This document contains no calculations or measurements, only machine-learned estimates of what each named method would give. Some random noise has been added.

The short answer is that the ML-estimated HSE06 neutral-state binding energy for a defect pair in wurtzite AlN with substitutional Cr on the Al site next to the S-on-N substitution is 1.0 eV.
For Cd(0001) in contact with Al2O3(100) (β-gallia structure) across an interface containing 11.2 atoms/nm² of C (remark: not checked against measurements), we find the ML-estimated r2SCAN relaxed separation work (lower of the values for leaving the impurity on the film or on the substrate) to be about 0.0 J/m2.
The predicted impurity-modified work of separation for an interface holding a sheet density of 2.9e14 N atoms per cm² between Cu(111) and anti-CdI2-type Ta2C(01-12) (remark: this method has passed no lab check, and failed one on pairs that react), using ML-estimated r2SCAN+rVV10, is 2.8 J/m2.
With the ML-estimated HSE06 functional, the defect-pair binding energy (all species neutral, positive for attraction) for Si substituting for La and a single Hf interstitial on neighbouring sites in hexagonal La2O3 works out to 1.8 eV.
Note on substitutional Mg on the Si site at the interface of LaCu2 on Si(001) (remark: an idealized interface): interfacial dopant segregation energy with ML-estimated r2SCAN is -3.7 eV.
The entry for substitutional Te at the interface of Ge(001) with an overlayer of Ga (remark: an idealized interface) records the ML-estimated r2SCAN bulk-to-interface segregation energy as about -2.6 eV.
Within the ML-estimated r2SCAN+rVV10 approximation, the relaxed adhesion energy (work per area to split the interface, minimized over which surface keeps the impurity) for an interface holding Cl at an areal density of 8.0 nm^-2 between Cu(001) and ZnO(10-10) (wurtzite structure) (remark: this method failed a lab check: a work of adhesion's change between two substrates) takes the value about 0.29 J/m2.
Using ML-estimated r2SCAN, we find that the work of separation after relaxation for Au(111) in contact with MnP-type PdSi(111) across an interface containing O at 0.71 monolayer coverage (remark: not checked against measurements) is about 0.4 J/m².
With the ML-estimated r2SCAN functional, the segregation energy per dopant atom for Be on the Si sublattice placed at the K-on-SiGe(110) interface (remark: an idealized interface) works out to -1.1 eV.
